| Formula | Symmetry | Theory | Enthalpy of formation [eV per atom] |
|---|---|---|---|
| Co6Cu4Si5O20 | P212121 | ML-r2SCAN+U | -1.9 |